ML estimates for possibly hypothetical materials

ML-hybrid DFT (HSE06) run on orthorhombic cesium lithium aluminum arsenide Cs2LiAlAs2 (#64), As_i (remark: further charges may be stable) finished: E(0/+1) - E_VBM = 0.53 eV
ML-DD-RSH-CAM run on hexagonal Ce3CuGeS7 (#173), Y_Ce (remark: further charges may be stable) finished: E(0/+1) - E_VBM = 1.99 eV